formula, space group, functional, spectral reflectance R(λ) at 450 nm [%]
Sc₃Pd₂CuAl₃, "P-62m, no. 189", ML-r²SCAN, 52.8
Ga₂Pd₃Sn₂, "C2/m, no. 12", ML-r²SCAN, 57.7
Sr₃LaMn₄O₁₂, "Im-3m, no. 229", ML-r2SCAN+U, 18.4
BaIr5B3, P1, ML-r²SCAN, 47.6
LaY₈ZnTe₉, "Amm2, no. 38", ML-r²SCAN, 20.8
Y₆O₂NTe₃, "C2/m, no. 12", ML-r²SCAN, 28.0
Ir₃MgB, "I4/mcm, no. 140", ML-r²SCAN, 54.7
La3Al12Si3Rh2Au4, P4/nmm, ML-r²SCAN, 46.7
Y3AlCd9Bi6Pt14Au, Immm, ML-r²SCAN, 51.5
Zr₅AlZn₃Cu₄Rh₂, "Pm, no. 6", ML-r²SCAN, 52.4
CrFe₃Si₄, "Im-3m, no. 229", ML-r²SCAN, 45.7
SmIr2B2, Fddd, ML-r²SCAN, 42.6
Ba₃Pd₄Mg₂, "C2/m, no. 12", ML-r²SCAN, 43.3
Ba8SnAu4, R-3m, ML-r²SCAN, 38.3
Sc₂GaAlC, "P4/mmm, no. 123", ML-r²SCAN, 52.0
La3Ag3Ga, Cmcm, ML-r²SCAN, 53.3
SrPdTe, "P6₃/mmc, no. 194", ML-r2SCAN+rVV10, 41.4
PaOsSb, "Cc, no. 9", ML-r²SCAN, 49.6
As₂Te, "P-3m1, no. 164", ML-r2SCAN+rVV10, 76.8
TiAu₂Al, "I-4m2, no. 119", ML-r²SCAN, 47.2
SrTiSb₂, "Cmcm, no. 63", ML-r2SCAN+rVV10, 40.3
La₂NiV₃Ge₄, "P-4m2, no. 115", ML-r²SCAN, 46.8
Hf5ZrSb3, P63/mcm, ML-r²SCAN, 47.6
Sc₂Tc₃Ga, "P6₃/mmc, no. 194", ML-r²SCAN, 58.1
Ni₂RhTe₄, "P-1, no. 2", ML-r²SCAN, 48.1
ZrNbAl₆, "P4/mmm, no. 123", ML-r²SCAN, 54.0
BaZn₅Cu₁₂O, "P-4, no. 81", ML-r²SCAN, 56.1
Sr2Pd3AlGa4, P63mc, ML-r²SCAN, 54.7
SrPtAl₂, "Pnma, no. 62", ML-r²SCAN, 45.8
Ru₂InGe, "Fmmm, no. 69", ML-r²SCAN, 45.0
BaNiSi₂, "Cmcm, no. 63", ML-r2SCAN+rVV10, 37.4
LaCa4Al5, P4/mmm, ML-r²SCAN, 60.2